# Estimates from a network trained on simulations for known or invented materials

* two-layer HfZrPd6: ML-r²SCAN+rVV10 (remark: this method failed a lab check) work of separation 0.43 J/m²
* bilayer Mg3Ge4O10(OH)2: ML-r²SCAN+rVV10 (remark: this method failed a lab check) work of separation 0.32 J/m²